Learned estimates of DFT results for possibly hypothetical materials (not simulated directly).

With ML-r2SCAN, we obtain for orthorhombic LuAl3O6 (Pbca, No. 61) a modulus of rigidity of 109 GPa.